Ag5Cu4As3S12 [P222] / ML-HSE / mass per unit volume 4.63 g/cm³
Sc3Si6Ni3Au22 [Fmmm] / ML-r²SCAN / lowest bulk plasmon energy 12.6 eV
VCu2Zn [P4/m] / ML-r²SCAN / Θ_D 377 K
Cu(111) in contact with N-ended Ti3AlN(001) / ML-r²SCAN+rVV10 / interfacial separation 2.07 angstrom